Estimated by a model fitted to DFT

monoclinic HfO2 [P21/c], Se on O's site next to Sr on Hf's site
functional: ML-predicted HSE06
remark: shallow levels aren't counted
E_CBM - E(2+/4+): 4.41 eV